Estimates from a network trained on simulations for real and hypothetical materials:

[ML-r²SCAN] Zr6InZn (R-3, #148): formation energy per atom = -0.16 eV/atom